Surrogate-model predictions

cubic TiC(100)/hexagonal SrPd5(10-10) interface / surrogate r2SCAN+rVV10 / ideal work of separation (W_sep) 2.38 J/m2
Cmcm NiB(010) on I4/mcm Zr2Si(001) / surrogate r2SCAN+rVV10 / ideal work of separation (W_sep) 4.24 J/m2